A fitted model's guesses for materials that may not exist (not calculations)

formula & method & electron barrier [eV] \\
\hline
Rh(111) deposited on corundum-structured Ga$_{2}$O$_{3}$(0001) & ML-r2SCAN+rVV10 with HSE06 band edges & 2.1 \\
Pt$_{3}$Sn(111) deposited on β-silicon nitride-structured Si$_{3}$N$_{4}$(0001) & ML-r2SCAN+rVV10 with HSE06 band edges & 4.3 \\